Machine-learning estimates, not calculations

Task: estimate the estimated HSE06 result for one N atom in place of a host O atom as a nearest neighbour of Sc occupying one Zn site in wurtzite ZnO (remark: shallow levels aren't counted).
Answer: distance of the +1/0 level below the conduction band 1.83 eV

Q: What does surrogate HSE06 give for the Na-on-Al substitution paired with Na at a site normally held by Al at nearest-neighbour distance in alpha-Al2O3 (R-3c) (remark: shallow levels aren't counted)?
A: The transition level below conduction band (+2/+1) is 7.87 eV.

Q: What does ML-predicted HSE06 give for the first-neighbour pair formed by interstitial Co and substitutional Al on the Zr site in monoclinic ZrO2 (remark: shallow levels aren't counted)?
A: The transition level below conduction band (0/-1) is 1.07 eV.

Task: estimate the ML-estimated HSE06 result for a Cr interstitial beside Bi in place of one Ge atom in diamond-cubic Ge (Fd-3m) (remark: shallow levels aren't counted).
Answer: depth of the +1/0 level below the CBM 0.01 eV